Learned estimates of DFT results for materials that may not exist

- amorphous hafnium aluminum strontium oxide (Al/(Hf+Al+Sr) = 0.29, Sr/(Hf+Al+Sr) = 0.18): ML-r2SCAN+rVV10 (remark: a learned potential made the glass) elastic modulus 120 GPa
- TaVO3F4 in Pm: ML-r²SCAN me* 2.41 mₑ
- Sr2PtSn in Amm2: ML-r²SCAN plasma frequency ωp 3.17 eV
- La2SrP2S6·8H2O in C2/c: ML-r2SCAN+rVV10 hole effective mass mh* 7.2 mₑ
- YTaO4 (yttrium tantalate) in C2/c, Zr on the Y site (ZrY): ML-HSE06 (remark: further charges may be stable) ε(1+/0) − Ev 4.91 eV
- In0.375Ga0.625As0.125Sb0.875/AlGaSb (Al fraction 0.5625) heterojunction, coherently strained to (110)-oriented InP: ML-HSE06 + spin-orbit coupling (remark: this method failed a lab check) conduction-band edge of Al0.5625Ga0.4375Sb above that of In0.375Ga0.625As0.125Sb0.875 0.26 eV
- CsZnLuP2 in Cccm: ML-HSE06 estimated band gap Eg 1.31 eV
- C (carbon) in P6_3/mmc, dilute limit of Sb doping: ML-r2SCAN+rVV10 dissolution energy from the elemental solute 7.29 eV
- YC (yttrium monocarbide) in Pnma, (101)-oriented surface: ML-r²SCAN H adsorption energy (r2SCAN) -1.23 eV
- Ti7Sn8GeO24 in P2_12_12_1: ML-PBEsol estimated band gap Eg 1.40 eV
- CsSmMgSe3 in Cmcm: ML-r2SCAN, with HSE06's ε∞ static εr 10.4
- Dy3Mn5Bi4O18 in C2/c: ML-r2SCAN+U bulk modulus B0 132 GPa